formula	symmetry	system	theory	remark	ionization potential [eV]
Hg2Cs5Te5(311)	C2/m	-	ML-r2SCAN+rVV10	-	3.67
UCa2K2Cs3S7(100)	P-1	-	ML-r2SCAN+rVV10	-	2.76
NbCu2AgTe4(001)	P-42m	-	ML-DFT-r2SCAN	-	4.39
Mo2InNaO8(100)	P42/m	-	ML-DFT-r2SCAN	-	8.08
KYTe2	R-3m	(0001) surface	ML-DFT-r2SCAN	-	2.01
ZnBe(SiN2)2	I-42d	(110) surface	ML-DFT-r2SCAN	-	5.96
SnLu2S5(010)	Imm2	-	ML-DFT-r2SCAN	-	6.85
Al12Sr7RaO24Se2(01-12)	R3m	-	ML-DFT-r2SCAN	-	4.03
K2CaTe2O6(01-18)	R-3m	-	ML-DFT-r2SCAN	-	5.26
CaZnPoIF	P-1	(211) surface	ML-DFT-r2SCAN	-	5.14
Cs(OH)F2·H2O(010)	Cm	-	ML-r2SCAN+rVV10	-	6.63
Sr2ZrO4	Pbam	(010) surface	ML-DFT-r2SCAN	-	4.30
SiO2(110)	I4/m	-	ML-DFT-r2SCAN	-	8.26
Sr4SnO6	R-3c	(10-14) surface	ML-DFT-r2SCAN	-	3.91
Mg2CaSb2(10-11)	P-3m1	-	ML-r2SCAN+rVV10	-	4.04
BaY2Co2ThO8	P4/nbm	(113) surface	ML-DFT-r2SCAN	-	3.98
Zn5SO4(001)	I-4	-	ML-DFT-r2SCAN	-	5.82
CdNaBS3(221)	Cc	-	ML-r2SCAN+rVV10	-	5.65
ZrMgO3(001)	Pnma	-	ML-DFT-r2SCAN	-	6.66
Na2SrO6(0001)	P-31m	-	ML-DFT-r2SCAN	-	4.19
Tl2Si2S5(120)	P42/m	-	ML-DFT-r2SCAN	-	5.75
TlAlCr2O8	C2/m	(001) surface	ML-DFT-r2SCAN	-	6.82
C10S2Cl6(210)	Pc	-	ML-r2SCAN+rVV10	-	5.96
TaFe2Ca2N5(10-1)	C2	-	ML-DFT-r2SCAN	-	3.49
SnSr3S4(100)	I4/mmm	-	ML-r2SCAN+rVV10	-	3.83
Ba4Sb2O9	P63/m	(10-10) surface	ML-DFT-r2SCAN	-	4.14
BiPdSbO6	P312	(2-1-11) surface	ML-r2SCAN+U	-	6.54
Dy7As3Se6(10-10)	P-31m	-	ML-r2SCAN+rVV10	4f levels left out	4.95
AgHg2GaS4	I-42m	(102) surface	ML-DFT-r2SCAN	-	5.95
CeCs2Se3(001)	P21/m	-	ML-r2SCAN+rVV10	-	3.09
Sr2Ge3O8(011)	Imma	-	ML-DFT-r2SCAN	-	6.17
Zr4Sr3BaO12(12-1)	Pm	-	ML-DFT-r2SCAN	-	5.19